crystal; symmetry; method; zero point energy [meV/atom]
BaYTe2F; P4/mmm; ML-r2SCAN+rVV10; 23
Zn3S2Se; Cc; ML-r2SCAN+rVV10; 36
Na2Li4ThC12N20; Imm2, orthorhombic; ML-r²SCAN; 111
Ga4N2S3; C2/c, monoclinic; ML-r²SCAN; 57
Ca6Al7O16; I-43d; ML-r²SCAN; 77
ZnTi2SbO6; P1, triclinic; ML-r2SCAN+U; 62
K2Na2Sb4As2O13; P-3m1, trigonal; ML-r²SCAN; 59
AgZn2BSe4; I-42m; ML-r²SCAN; 36
NiMo2O4; Fd-3m, cubic; ML-r2SCAN+U; 65
NaLi5BeTe4; C2/c, monoclinic; ML-r2SCAN+rVV10; 39
Co2PtGe; P4/mbm, tetragonal; ML-r²SCAN; 30
Li2Y10In3N3Cl2; Cm, monoclinic; ML-r²SCAN; 36
Y2Lu4Co6O21; P-3m1, trigonal; ML-r2SCAN+U; 70
Ca5TiO6; C2/m, monoclinic; ML-r2SCAN+U; 56
NaCl-type KH; -; ML-r²SCAN; 66
Ga4P3As; I-42m, tetragonal; ML-r2SCAN+rVV10; 44
BaTiWO6; P-31c, trigonal; ML-r²SCAN; 66
CrCoRuAl; Cmcm; ML-r²SCAN; 44
Li2UO4; Pnma, orthorhombic; ML-r²SCAN; 63
In2Zr5Te8; C2/m, monoclinic; ML-r2SCAN+rVV10; 21
C2CdO2Br2; C2/m, monoclinic; ML-r2SCAN+rVV10; 83
Y2Ag2TeS3; Cm, monoclinic; ML-r²SCAN; 27
Pb2CdO2Br2; C2/m; ML-r2SCAN+rVV10; 31
Ba2NaErMn6S10; R-3m; ML-r2SCAN+rVV10; 32
Rb2Na3IO6; C2/m, monoclinic; ML-r²SCAN; 53
V2Fe2Sn6Ir6O3; Cm, monoclinic; ML-r²SCAN; 35
ZrN; P63/mmc; ML-r²SCAN; 67
CsHoSe2; R-3m, rhombohedral; ML-r2SCAN+rVV10; 20
KMoF3; Pnma; ML-r²SCAN; 41
Sr2Sb2O7; C2/m, monoclinic; ML-r²SCAN; 62
La3CuS5; P63cm, hexagonal; ML-r²SCAN; 32
Fe2S3; C2/m, monoclinic; ML-r²SCAN; 38